Machine-learning estimates, not calculations

formula & space group & case & theory & remark & result \\
\hline
wurtzite GaN & P63mc & F on N's site next to interstitial Li & estimated HSE06 & shallow levels aren't counted & (+3/+1) level measured from the valence band maximum 1.96 eV \\
monoclinic ZrO2 & P21/c & Ti atom occupying a Zr site beside Ta replacing a Zr atom & ML-estimated HSE06 & shallow levels aren't counted & position of the 0/-1 level above the VBM 4.75 eV \\
monoclinic HfO2 & P21/c & single Nb atom replacing Hf and the Mn_i defect side by side & ML-estimated HSE06 & shallow levels aren't counted & E(-1/-2) − E_VBM 4.83 eV \\
rhombohedral LaAlO3 & - & Be at an Al site next to the Al vacancy & ML-predicted HSE06 & shallow levels aren't counted & transition level above valence band (+1/0) 0.74 eV \\